{"formula": "Pb2Ag2SeSF2", "sg": "P4/nmm", "xc": "ML-DFT (r2SCAN)", "r2SCAN electronic dielectric constant": 7.92}
{"formula": "Mg(0001)–rock salt-type BaO(001) interface", "xc": "ML-r2SCAN+rVV10 with HSE06 band edges", "ΦBn [eV]": 0.64}
{"formula": "Co(0001)/1L-SnSe contact", "xc": "ML-r2SCAN+rVV10 with HSE06 band edges", "remark": "this method failed a lab check", "ΦBn [eV]": 0.72}
{"formula": "orthorhombic LiVO(PO4)", "xc": "ML-r2SCAN+U", "remark": "without LO-TO splitting", "top zone-centre optical mode [cm⁻¹]": 1178}
{"formula": "NIr3", "sg": "P63/mmc, hexagonal", "xc": "ML-DFT (r2SCAN)", "bulk modulus B [GPa]": 359}
{"formula": "Hf3B2N2", "sg": "R-3m, rhombohedral", "xc": "ML-DFT (r2SCAN)", "bulk modulus B [GPa]": 269}
{"formula": "amorphous Ga89Si11 oxynitride with 40% N", "xc": "ML-r2SCAN+rVV10", "remark": "a learned potential made the glass", "elastic modulus (E) [GPa]": 134}
{"formula": "orthorhombic AgInS2", "case": "As_{i}", "xc": "an ML model of the study of a defect (r2SCAN, against HSE06's band edges)", "remark": "further charges may be stable", "defect formation energy at mid-gap under the most favorable growth conditions [eV]": 2.05}
{"formula": "Ca3GaAs3", "sg": "Pnma", "case": "(101) surface, from the bulk band edges", "xc": "ML-r2SCAN+rVV10", "ionisation energy [eV]": 2.97}
{"formula": "Zr6BAs3S31", "sg": "C2/c", "xc": "ML-r2SCAN+D4", "elastic shear modulus [GPa]": 9.5}
{"formula": "Ge0.21As0.12Se0.67 glass", "xc": "an ML model of a learned potential", "dens. [g cm⁻³]": 3.98}
{"formula": "CaNd2Ta2O9", "sg": "Pbcm, orthorhombic", "case": "at 300 K", "xc": "ML-DFT (r2SCAN)", "lattice thermal conductivity κl in the absence of isotopic disorder [W/m-K]": 2.44}
{"formula": "RbCdInSe3", "sg": "C2/c, monoclinic", "xc": "ML-r2SCAN+rVV10", "ΔHf [eV per atom]": -0.95}
{"formula": "Co(0001)–β-NaFeO2-type LiGaO2(100) interface", "xc": "ML-r2SCAN+rVV10", "remark": "this method failed a lab check", "ideal work of separation (W_sep) [J/m2]": 1.96}
{"formula": "CaMn4P2", "sg": "Cmmm, orthorhombic", "xc": "ML-DFT (r2SCAN)", "bulk modulus B [GPa]": 60}
{"formula": "Hf2TiNiZr2Al3", "sg": "Amm2", "xc": "ML-DFT (r2SCAN)", "Drude plasma frequency [eV]": 2.33}
{"formula": "Mg2As3", "sg": "C2/m", "case": "Mg migration by the vacancy mechanism, charge: 2, path: the easiest", "xc": "ML-HSE06 on a learned potential's paths", "migration barrier [eV]": 0.73}
{"formula": "Ba2AgRhN", "sg": "P4/nmm, tetragonal", "xc": "ML-DFT (r2SCAN)", "bulk modulus B [GPa]": 54}
{"formula": "Ag2Al2HfS6", "sg": "P-31m, trigonal", "xc": "ML-DFT (r2SCAN)", "remark": "without LO-TO splitting", "top zone-centre optical mode [cm⁻¹]": 426}
{"formula": "NbPdF", "sg": "R-3m", "xc": "ML-r2SCAN+rVV10", "ΔHf [eV per atom]": -1.35}
{"formula": "Ho3Ag3Sb4", "sg": "I-43d, cubic", "xc": "ML-DFT (r2SCAN)", "remark": "without LO-TO splitting", "top zone-centre optical mode [cm⁻¹]": 172}
{"formula": "Sc2Hf5O13", "sg": "R3, rhombohedral", "case": "V_{O} (q = 0), O-rich", "xc": "ML-DFT (r2SCAN)", "E_f [eV]": 6.25}
{"formula": "germanium tantalum oxynitride glass (Ta/(Ge+Ta) = 0.31, N/(N+O) = 0.28)", "xc": "ML-DFT (r2SCAN)", "remark": "a learned potential made the glass", "estimated Eg (with band tails) [eV]": 2.60}
{"formula": "Pnma ScAlO3(001) on Cmcm Ta3N5(001)", "xc": "ML-r2SCAN+rVV10 with HSE06 band edges", "ΔEv (ScAlO3 relative to Ta3N5) [eV]": -1.85}